Estimates from a network trained on simulations for real and hypothetical materials

CaMg₂WO₆ (R3) by ML-r2SCAN meta-GGA → electron effective mass 4.5 electron masses
Ca₃MnO₂(BO₃)₂ (C2/m) by ML-r²SCAN+U → electron effective mass 4.3 electron masses
N₁₆H₁₃ClO₃ (P-1) by ML-r²SCAN+rVV10 → electron effective mass 13.2 electron masses
K₂Rb₃Li₂Ag₃H₁₀ (P-1) by ML-r2SCAN meta-GGA → electron effective mass 0.74 electron masses
CeZr₇Cu₁₆O₃₂ (Immm) by ML-r2SCAN meta-GGA → electron effective mass 5.7 electron masses
La₃Si₆N₁₁ (P4bm) by ML-r2SCAN meta-GGA → electron effective mass 3.0 electron masses
C₇H₃NaN₂O₆ (C2/c) by ML-r²SCAN+rVV10 → electron effective mass 5.8 electron masses
SrPdSc2O6 (P21/c) by ML-r2SCAN meta-GGA → electron effective mass 4.0 electron masses